| Crystal | Symmetry | System | Method | Remark | Result |
|---|---|---|---|---|---|
| AgCo2F8 | Immm | - | ML-r2SCAN+U | - | predicted band gap 0.83 eV |
| a-Ti5As27Te47Se21 | - | - | ML-r2SCAN with HSE06's shift | a learned potential made the glass; this method failed a lab check | predicted Tauc gap energy ET 0.84 eV |
| monoclinic Fe2Cr6Sc3Hf | C2/m, monoclinic | - | ML-r²SCAN | - | enthalpy of formation 0.09 eV/atom |
| Rb3GaAs | Cmcm | - | ML-r²SCAN | - | predicted band gap 0.00 eV |
| a-(Ta2O5)0.778(SiO2)0.148(La2O3)0.074 | - | - | ML-r2SCAN+rVV10 | a learned potential made the glass | modulus of elasticity in tension 86 GPa |
| orthorhombic Fe4HfSc3 | Cmmm, orthorhombic | - | ML-r²SCAN | without LO-TO splitting | ω_max(Γ) 264 cm-1 |
| orthorhombic GaSc3OS5 | Pnma, orthorhombic | - | ML-r²SCAN | - | static k value 16.1 |
| orthorhombic Sn2MgAg2Cl8 | Pnn2, orthorhombic | - | ML-r²SCAN | - | ε_elec from r2SCAN 3.90 |
| Lu5Si3 on c-BN(001) | - | - | ML-r²SCAN | - | γ_int 2.87 J/m^2 |
| monoclinic B2Ni2O5 | C2/c, monoclinic | neutral B vacancy, B-rich | ML-r2SCAN+U | - | defect formation energy 8.95 eV |
| tetragonal SbSi3(1 0 0) | I-42d, tetragonal | - | ML-r²SCAN | - | r2SCAN-calculated adsorption energy E_ads for CO -0.90 eV |
| Sb (0001) on top of YF3 (010) (β-YF3 structure) | - | - | ML-r2SCAN+rVV10 with HSE06 band edges | - | Schottky barrier Φn 3.97 eV |
| AlP0.0625Sb0.9375/In0.625Ga0.375As0.5625Sb0.4375 on In0.75Al0.25As(110) | - | - | ML-HSE06 + SOC | this method failed a lab check | conduction-band offset (In0.625Ga0.375As0.5625Sb0.4375 minus AlP0.0625Sb0.9375) -0.70 eV |
| rhombohedral ErNaS2 | R-3m, rhombohedral | substitutional Pd impurity at the Na site | ML-HSE06 | further charges may be stable; 4f levels left out | (+/0) CTL above the VBM 1.34 eV |
| cubic SnC2O6 | Pa-3, cubic | - | ML-evGW0 | - | predicted band gap 7.45 eV |
| monoclinic BaSiAsP | Cc, monoclinic | - | ML-r²SCAN | - | conduction-band effective mass 0.45 m_0 |
| Co(0001) on Li2SiO3(100) (lithium metasilicate structure) | - | - | ML-r2SCAN+rVV10 | this method failed a lab check | interfacial cleavage energy 0.56 J/m^2 |
| rhombohedral MgAl2Se4 (0001) contacted by cubic CoGa (110) | - | - | ML-r2SCAN+rVV10 with HSE06 band edges | this method failed a lab check | Schottky barrier Φn 0.77 eV |
| hexagonal Zr | P6_3/mmc, hexagonal | selenium dissolved at low concentration | ML-r²SCAN | - | impurity solution energy relative to its pure element -1.16 eV |
| rhombohedral Bi (0001) grown on monoclinic HfSe3 (001) | - | - | ML-r2SCAN+rVV10 | this method failed a lab check | work of separation (WoS) 0.36 J/m^2 |
| junction between PbHfO3 and PbTiO3 on K0.5Na0.5Nb0.5Sb0.5O3(001) | - | - | an ML model of a dielectric-dependent hybrid + SOC | this method failed a lab check | conduction-band offset (PbTiO3 minus PbHfO3) -0.37 eV |
| SrAl3O5(OH) | Pna21 | - | ML-r²SCAN | without LO-TO splitting | ω_max(Γ) 3147 cm-1 |
| triclinic Ta5Sb2N3F10 | P-1, triclinic | antisite N on the F sublattice | ML-r2SCAN+rVV10 with HSE06 band edges | further charges may be stable | (0/-) CTL above the VBM 0.43 eV |
| fcc Ac (100) grown on TaN (10-10) (P-6m2) | - | - | ML-r2SCAN+rVV10 | this method failed a lab check | work of separation (WoS) 2.17 J/m^2 |
| body-centered cubic Nb | - | silver dissolved at low concentration | ML-r²SCAN | - | impurity solution energy relative to its pure element 0.70 eV |
| a-(SiO2)0.817(Ta2O5)0.183 | - | - | ML-r²SCAN | a learned potential made the glass | low-frequency dielectric constant 6.53 |
| Sc3Nb on a-HfSiO4 | - | - | ML-r²SCAN | a learned potential made the glass; this method failed a lab check | effective work function (EWF) 3.72 eV |
| a-(Al2O3)0.25(SiO2)0.437(HfO2)0.312 | - | - | ML-r2SCAN+rVV10 | a learned potential made the glass | formation energy -3.23 eV/atom |
| tetragonal OTa4Ga3(1 0 0) | I4/mmm, tetragonal | - | ML-r²SCAN | - | meta-GGA (r2SCAN) adsorption energy for *S -3.14 eV |
| tetragonal TcV3(1 1 2) | P4/mmm, tetragonal | - | ML-r²SCAN | - | surface energy per unit area 3.26 J/m^2 |
| Dy2O3 | P-3m1 | Zr on Dy's site | ML-HSE06 | further charges may be stable; 4f levels left out | (+/0) CTL above the VBM 4.95 eV |
| rhombohedral Al6GaSb7 | R3, rhombohedral | - | ML-r2SCAN+rVV10 | - | modulus of rigidity 31.9 GPa |